Surrogate-model predictions

With surrogate r²SCAN+rVV10, we obtain for a film of hexagonal HfB2 (10-11) on hexagonal Lu (10-10) a work of separation of 3.41 J/m².
With surrogate r²SCAN+rVV10, we obtain for a film of cubic PdGa (100) on orthorhombic NiB (111) a work of separation of 2.2 J/m².
With surrogate r²SCAN+rVV10, we obtain for Cmce P(010) on F-43m InSb(100) a work of separation of 0.37 J/m².
With surrogate r²SCAN+rVV10, we obtain for a film of W (110) (Im-3m) on cubic Li3Sb (100) (remark: this method failed a lab check: work of separation) a work of separation of 1.93 J/m².
With surrogate r²SCAN+rVV10, we obtain for a film of monoclinic MoO2 (10-1) on trigonal Se (10-10) (remark: this method failed a lab check: work of separation) a work of separation of 0.31 J/m².
With surrogate r²SCAN+rVV10, we obtain for a film of tetragonal Mo2N (001) on cubic Ti3AlC (111) a work of separation of 4.06 J/m².
Calculations on a film of cubic GaAs (111)A on cubic Na2Se (111) with surrogate r²SCAN+rVV10 yield a work of separation of 0.51 J/m².
Calculations on Tl (0001) deposited on ThO2 (110) with surrogate r²SCAN+rVV10 (remark: this method failed a lab check: a work of adhesion's change between two substrates) yield a work of separation of 0.63 J/m².
Calculations on P63/mmc TiSe(10-10) on I4/mcm Zr2Si(001) with surrogate r²SCAN+rVV10 yield a work of separation of 2.67 J/m².
With surrogate r²SCAN+rVV10, we obtain for a film of orthorhombic TaIrTe4 (001) on tetragonal In (101) a work of separation of 0.49 J/m².
With surrogate r²SCAN+rVV10, we obtain for a film of cubic Pd (111) on tetragonal ZnSiAs2 (100) (remark: this method failed a lab check: work of separation) a work of separation of 2.6 J/m².
Calculations on a film of orthorhombic HfSi2 (001) on rhombohedral BaTiF6 (11-20) with surrogate r²SCAN+rVV10 (remark: this method failed a lab check: work of separation) yield a work of separation of 0.61 J/m².
With surrogate r²SCAN+rVV10, we obtain for a film of tetragonal Pt2Si (112) on tetragonal BiOCl (001) (remark: this method failed a lab check: work of separation) a work of separation of 0.38 J/m².
With surrogate r²SCAN+rVV10, we obtain for a film of orthorhombic V6Si5 (110) on cubic Rh (111) a work of separation of 5.26 J/m².
With surrogate r²SCAN+rVV10, we obtain for a film of tetragonal Sr2Nb5O9 (001) on tetragonal ZrSiO4 (110) (remark: this method failed a lab check: work of separation) a work of separation of 1.2 J/m².
Calculations on a film of cubic Mo (100) on tetragonal NbP (101) with surrogate r²SCAN+rVV10 yield a work of separation of 4.78 J/m².
With surrogate r²SCAN+rVV10, we obtain for TiAl(101) on YF3(001) (β-YF3 structure) (remark: this method failed a lab check: a work of adhesion's change between two substrates) a work of separation of 0.74 J/m².
Calculations on a film of cubic TaN (100) on cubic SnTe (100) with surrogate r²SCAN+rVV10 (remark: this method failed a lab check: work of separation) yield a work of separation of 1.61 J/m².
Calculations on Pnma Pt2Ge3(100) on I4/mmm Mn2Au(103) with surrogate r²SCAN+rVV10 yield a work of separation of 2.49 J/m².
Calculations on a film of tetragonal AlGaAs2 (112) [zincblende (110)] on tetragonal AgInS2 (110) with surrogate r²SCAN+rVV10 yield a work of separation of 1.51 J/m².
With surrogate r²SCAN+rVV10, we obtain for a film of cubic LiF (100) on orthorhombic Rb2PtS2 (011) a work of separation of 0.29 J/m².
With surrogate r²SCAN+rVV10, we obtain for P-6m2 MoP(10-10) on P21/c LaTaO4(011) (remark: this method failed a lab check: work of separation) a work of separation of 0.72 J/m².
With surrogate r²SCAN+rVV10, we obtain for a film of hexagonal Os (0001) on tetragonal Bi2O2Te (112) (remark: this method failed a lab check: work of separation) a work of separation of 1.87 J/m².
With surrogate r²SCAN+rVV10, we obtain for a film of cubic SrO (100) on rhombohedral Bi2Te2Se (0001) a work of separation of 0.36 J/m².
With surrogate r²SCAN+rVV10, we obtain for a film of cubic RbCaF3 (100) on tetragonal Cu2CdSiTe4 (001) a work of separation of 0.33 J/m².
With surrogate r²SCAN+rVV10, we obtain for a film of cubic LaS (100) on cubic YPt3 (100) a work of separation of 3.28 J/m².
With surrogate r²SCAN+rVV10, we obtain for a film of hexagonal ZrTe (11-20) on orthorhombic Ca2GeO4 (100) (remark: this method failed a lab check: work of separation) a work of separation of 0.89 J/m².
Calculations on Al (001) deposited on α-silicon nitride-structured Si3N4 (10−10) with surrogate r²SCAN+rVV10 (remark: this method failed its lab check) yield a work of separation of 2.71 J/m².
With surrogate r²SCAN+rVV10, we obtain for P4/mmm CoPt(101) on Pm-3m UO3(110) (remark: this method failed a lab check: work of separation) a work of separation of 1.12 J/m².
With surrogate r²SCAN+rVV10, we obtain for Pm-3n Mo3Ga(111) on P63/mmc Lu(0001) a work of separation of 4 J/m².
With surrogate r²SCAN+rVV10, we obtain for Im-3m Fe(100) on Fd-3m Mg2GeO4(110) (remark: this method failed a lab check: work of separation) a work of separation of 1.95 J/m².
Calculations on a film of rhombohedral RbHoS2 (10-14) on rhombohedral NaHF2 (01-12) with surrogate r²SCAN+rVV10 yield a work of separation of 0.39 J/m².